## film of a-Tb0.6In0.4O1.5 on GaAs
ML-r²SCAN with hybrid band edges results
remark: a learned potential made the glass; this method failed a lab check; 4f levels left out
conduction band offset (Tb0.6In0.4O1.5 relative to GaAs): 0.27 eV

## Rh(110)/1L-BiOCl junction
ML-r²SCAN+rVV10 with HSE06 band edges results
remark: this method failed a lab check
electron Schottky barrier: -0.22 eV